Approximate values: calculated results with some random noise added.

The predicted ΔΦBn for a substitutional arsenic impurity at the amorphous-Ti₀.₅₀Si₀.₅₀-on-Si contact (sample 14, atomic plane 1, Si site 3, first shell of 4 Ti and 2 Si), using approximate r²SCAN (VASP, unrelaxed), is about -0.1 eV.
The predicted ΔΦBn for P for Si in plane 3 (site 1, with 4 Si as neighbours) at a contact of amorphous Pt0.50Si0.50 on Si, sample 2, using approximate HSE06+SOC, is -0.7 eV.
For B in a void on the film side of the a-Ti₀.₃₃Si₀.₆₇/Si interface (sample 4, site 3, neighbors: 1 Si), we find the approximate r²SCAN (VASP, relaxed) ΔΦBn to be -0.09 eV.
In this work, the ΔΦBn for B for Si in plane 3 (site 1, with 4 Si as neighbours) at a contact of amorphous Ti0.50Si0.50 on Si, sample 27 at the approximate r²SCAN (Ansatz, unrelaxed) level is 0.48 eV.
Entry for Se for Ge in the film (site 7, with 4 Ti and 1 Ge as neighbours) at a contact of amorphous Ti0.50Ge0.50 on Ge, sample 2: approximate r²SCAN (Ansatz, on VASP's structure, k points: 4) ΔΦBn = 0.00 eV.
For the ΔΦBn for As for Si in the film (site 10, with 4 Ti and 4 Si as neighbours) at a contact of amorphous Ti0.50Si0.50 on Si, sample 6, the approximate HSE06+SOC value is about 0.00 eV.
Evaluating the ΔΦBn for an atom of sulfur inserted among 4 Ti, 2 Ge and 1 Si neighbours in a void of the amorphous Ti₀.₆₂(Si,Ge)0.38 contact film on Si₀.₅Ge₀.₅ (sample no. 4, site no. 1) with approximate r²SCAN (Ansatz, on VASP's structure, k points: 4) gives about 0.1 eV.
Entry for a substitutional phosphorus impurity at the amorphous-Ti₀.₅₀Si₀.₅₀-on-Si contact (sample 26, atomic plane 2, Si site 2, first shell of 1 Ti and 4 Si): approximate r²SCAN (VASP, unrelaxed) ΔΦBn = about 0.01 eV.
Our approximate r²SCAN (Ansatz, on VASP's structure, k points: 4) estimate of the ΔΦBn for the Sb-on-Si substitution with 1 Ti and 3 Si neighbours in the film of the a-Ti₀.₅₀Si₀.₅₀-on-Si contact (site 1, sample 10) is about 0.0 eV.
As for a substitutional antimony impurity at the amorphous-Pt₀.₅₀Si₀.₅₀-on-Si contact (sample 2, atomic plane 1, Si site 1, first shell of 2 Pt and 2 Si), the ΔΦBn with approximate r²SCAN (VASP, relaxed, k points: 4, spin orbit: False) comes out at 0.0 eV.
Here the ΔΦBn for a substitutional phosphorus impurity at the amorphous-Ti₀.₃₃Si₀.₆₇-on-Si contact (sample 2, atomic plane 2, Si site 4, first shell of 1 Ti and 4 Si) is given by approximate HSE06+SOC as about -0.25 eV.
